Values estimated by a neural network

* scandium thiophosphate (P222, orthorhombic): ML-r²SCAN+rVV10 effective mass of a hole (m*h) 1.86 m_0
* amorphous La–Zr–Ti–Sr–O (19.3 at.% La, 9.6 at.% Zr, 6.7 at.% Ti, 1.5 at.% Sr and 63 at.% O): ML-r²SCAN with HSE06's shift (remark: a learned potential made the glass; this method failed a lab check) predicted optical band gap (Tauc) 4.72 eV
* Ca₇Sb₃N₂ (Cmmm, orthorhombic), neutral V_N, N-rich: ML-DFT-r2SCAN defect formation energy 1.46 eV
* monolayer WSSe (S side down) on Fe(110): ML-r²SCAN+rVV10 with HSE06 band edges (remark: this method failed a lab check) n-SBH 0.64 eV